ML estimates for materials that may not exist

Calculations on amorphous SiSnON (26.8 at.% Si, 11 at.% Sn, 35.5 at.% O and 26.7 at.% N) with ML-r²SCAN+rVV10 (remark: a learned potential made the glass) yield an E of 123 GPa.
With ML-r²SCAN+rVV10, we obtain for amorphous silicon hafnium titanium strontium oxide (Hf/(Si+Hf+Ti+Sr) = 0.26, Ti/(Si+Hf+Ti+Sr) = 0.21, Sr/(Si+Hf+Ti+Sr) = 0.19) (remark: a learned potential made the glass) an E of 85 GPa.
Calculations on amorphous SnTe$_{2}$Se$_{2}$ with ML-r²SCAN+rVV10 (remark: a learned potential made the glass) yield an E of 19.7 GPa.
With ML-r²SCAN+rVV10, we obtain for amorphous hafnium aluminum zirconium lanthanum oxide (Al/(Hf+Al+Zr+La) = 0.19, Zr/(Hf+Al+Zr+La) = 0.15, La/(Hf+Al+Zr+La) = 0.05) (remark: a learned potential made the glass) an E of 144 GPa.